# Properties predicted by machine learning (not calculations)

When Ge(110) with a CoIn₂ overlayer is calculated with ML-r²SCAN with HSE06 band edges (remark: this method failed a lab check), the φBn is 0.63 eV.